Machine-learning estimates, not calculations

At the ML-estimated HSE06 level, Cd(Si) diffusing via V(Si) [0] in Si (diamond-cubic) shows a kinetic barrier to long-range diffusion of 1.9 eV.

According to surrogate r2SCAN, Ca_C with a neighbouring V_C in the -2 charge state in SiC [F-43m] (3C) has a hopping barrier for long-range diffusion of 4.55 eV.

According to ML-HSE06, Ca atom at an interstitial site carrying total charge +2 in AlAs [F-43m] (zinc-blende) has a migration barrier of 1.58 eV.

According to ML-estimated r2SCAN, W interstitial in the +3 charge state in zinc-blende ZnTe has an energy barrier for diffusion (excluding formation) of 1.46 eV.